{"compound": "amorphous Ga24Si9Se67", "method": "an ML model of a learned potential", "mass per unit volume [g/cc]": 4.10}
{"compound": "1L-MoSSe (S side down) in contact with tin(101)", "method": "ML-r2SCAN+rVV10", "unrelaxed work of adhesion [J/m2]": 0.41}
{"compound": "bilayer PdO", "method": "ML-r2SCAN+rVV10", "remark": "this method failed a lab check", "W_sep [J/m2]": 0.516}
{"compound": "triclinic FeScY23Si7", "space_group": "P1", "method": "ML-r²SCAN", "formation energy per atom [eV per atom]": -0.39}
{"compound": "cubic MgSc3B", "space_group": "Pm-3m", "system": "(210) slab", "method": "ML-GGA-PBEsol", "surface energy [J/m2]": 1.57}
{"compound": "RuSe2Br", "space_group": "P21/m", "method": "ML-vdW-DF-cx", "formation energy per atom [eV per atom]": -0.29}
{"compound": "tetragonal WOI4", "space_group": "I4", "system": "(110) slab", "method": "ML-r²SCAN", "ionization potential (IP) [eV]": 6.21}
{"compound": "interface of GaAs1−xSbx (x = 0.6875) with Al0.125Ga0.875As0.125P0.875 (substrate: GaAs(001))", "method": "ML-HSE06 with spin–orbit coupling", "remark": "this method failed a lab check", "Ec(second layer) - Ec(first layer) [eV]": -0.10}
{"compound": "monoclinic GaZnAgS3", "space_group": "Cc", "system": "(110) slab, from the bulk band edges", "method": "ML-HSE06", "ionization potential (IP) [eV]": 6.44}
{"compound": "In0.875Ga0.125As/InSb on GaSb(001)", "method": "ML-HSE06 with spin–orbit coupling", "remark": "this method failed a lab check", "Ev(first layer) - Ev(second layer) [eV]": -0.85}
{"compound": "amorphous As–Sb–Te (11 at.% As, 44 at.% Sb and 45 at.% Te)", "method": "ML-r2SCAN+rVV10", "remark": "a learned potential made the glass", "density (d) [g/cc]": 5.87}
{"compound": "silver(001) on a rhenium diboride (11−20) substrate", "method": "ML-r2SCAN+rVV10", "remark": "this method failed a lab check", "ideal work of separation [J/m2]": 2.79}
{"compound": "lead(001) on a calcium fluoride (111) substrate", "method": "ML-r2SCAN+rVV10 with HSE06 band edges", "n-type Schottky barrier height [eV]": 3.69}
{"compound": "triclinic V8S9", "space_group": "P1", "method": "ML-r2SCAN+U", "estimated E_gap [eV]": 0.31}
{"compound": "ilmenite-type KSbO3", "method": "ML-r²SCAN", "average electron effective mass [m_e]": 0.45}
{"compound": "Pnma LaLuO3(100) on P63/mmc MoSe2(0001)", "method": "ML-r2SCAN+rVV10", "remark": "this method failed a lab check", "ideal work of separation [J/m2]": 0.43}
{"compound": "Se", "space_group": "P63/mmc", "system": "dilute Zr solute", "method": "ML-r2SCAN+rVV10", "solution energy referenced to the solute's elemental chemical potential [eV]": -3.05}
{"compound": "tetragonal Ba5CuSe4", "space_group": "I4/m", "system": "neutral Se vacancy (VSe), in the selenium-rich limit", "method": "ML-r²SCAN", "E_f [eV]": 4.79}
{"compound": "triclinic ZrYBaRb3Sb4", "space_group": "P1", "method": "ML-HSE06", "estimated E_gap [eV]": 1.35}
{"compound": "Rh2Sb on top of aluminum nitride (10-10)", "method": "ML-r²SCAN", "areal energy density of the interface [J/m2]": 2.30}
{"compound": "Si0.96875Ge0.03125/GaP0.5Sb0.5 on InP(001)", "method": "ML-HSE06 with spin–orbit coupling", "remark": "this method failed a lab check", "Ec(second layer) - Ec(first layer) [eV]": 0.87}
{"compound": "amorphous Sb9S58Te33", "method": "ML-r2SCAN+rVV10", "remark": "a learned potential made the glass", "formation energy [eV per atom]": 0.08}
{"compound": "triclinic InCd2SIO9", "space_group": "P-1", "method": "ML-r²SCAN", "remark": "without LO-TO splitting", "highest optical phonon frequency at Γ [cm^-1]": 1069}
{"compound": "tetragonal Co4ScY2Si3", "space_group": "I4/mmm", "method": "ML-r²SCAN", "formation energy per atom [eV per atom]": -0.64}
{"compound": "CaZn15Nb8As24", "space_group": "P1", "method": "ML-r2SCANh", "estimated E_gap [eV]": 0.76}
{"compound": "amorphous Ga–Ge–Si–Se (15 at.% Ga, 20 at.% Ge, 10 at.% Si and 55 at.% Se)", "method": "an ML model of a learned potential", "mass per unit volume [g/cc]": 4.32}
{"compound": "trigonal ReTlSrO6", "space_group": "P-31c", "system": "(10-12) slab", "method": "ML-r²SCAN", "surface energy [J/m2]": 0.56}
{"compound": "monoclinic Pt5NiSe12", "space_group": "C2/m", "system": "(110) slab", "method": "ML-r2SCAN+rVV10", "surface energy [J/m2]": 0.79}
{"compound": "monoclinic Nb4Cd3O12F2", "space_group": "C2/c", "method": "ML-r²SCAN", "modulus of rigidity (G) [GPa]": 52}
{"compound": "monoclinic ZnUSrBaO6", "space_group": "C2/m", "method": "ML-r²SCAN", "average LTC at room temperature excluding isotope scattering, from r2SCAN Boltzmann transport calculations [W/m·K]": 1.82}
{"compound": "Fd-3m ZnFe2O4(100) on I-42d ZnGeAs2(100)", "method": "ML-r2SCAN+rVV10", "remark": "this method failed a lab check", "ideal work of separation [J/m2]": 1.67}
{"compound": "osmium(0001) on an yttrium oxide (110) substrate", "method": "ML-r2SCAN+rVV10 with HSE06 band edges", "n-type Schottky barrier height [eV]": 2.54}